Learned estimates of DFT results for possibly hypothetical materials.

ML-r2SCAN+rVV10 run on SiGeSb6Te10Se4 (space group P-1) (remark: without LO-TO splitting) finished: highest phonon wavenumber at q = 0 (without LO–TO splitting) = 404 1/cm
ML-r2SCAN+U run on RuMgF6 (space group R-3) (remark: without LO-TO splitting) finished: highest phonon wavenumber at q = 0 (without LO–TO splitting) = 646 1/cm
ML-r2SCAN+rVV10 run on MgCaS2 (space group Pmmn) (remark: without LO-TO splitting) finished: highest phonon wavenumber at q = 0 (without LO–TO splitting) = 336 1/cm
ML-r2SCAN run on Nb8In7B7Ir8 (space group R-3m) (remark: without LO-TO splitting) finished: highest phonon wavenumber at q = 0 (without LO–TO splitting) = 692 1/cm
ML-r2SCAN run on FePbSe (space group Pbca) (remark: without LO-TO splitting) finished: highest phonon wavenumber at q = 0 (without LO–TO splitting) = 221 1/cm
ML-r2SCAN run on Ni8Ga3AlEu2Ge8 (space group C2/c) (remark: without LO-TO splitting) finished: highest phonon wavenumber at q = 0 (without LO–TO splitting) = 317 1/cm
ML-r2SCAN+rVV10 run on HoN3O9 (space group P2_1/c) (remark: without LO-TO splitting) finished: highest phonon wavenumber at q = 0 (without LO–TO splitting) = 1602 1/cm
ML-r2SCAN run on Co2PuGe2 (space group I4/mmm) (remark: without LO-TO splitting) finished: highest phonon wavenumber at q = 0 (without LO–TO splitting) = 265 1/cm
ML-r2SCAN+U run on CaFe(CO3)2 (space group R32) (remark: without LO-TO splitting) finished: highest phonon wavenumber at q = 0 (without LO–TO splitting) = 1432 1/cm
ML-r2SCAN run on PtNi9Mg23N2O31 (space group Cmc2_1) (remark: without LO-TO splitting) finished: highest phonon wavenumber at q = 0 (without LO–TO splitting) = 675 1/cm
ML-r2SCAN+rVV10 run on In3PS3 (space group Cm) (remark: without LO-TO splitting) finished: highest phonon wavenumber at q = 0 (without LO–TO splitting) = 394 1/cm
ML-r2SCANh run on GaMg2LaO5 (space group Pmc2_1) (remark: without LO-TO splitting) finished: highest phonon wavenumber at q = 0 (without LO–TO splitting) = 726 1/cm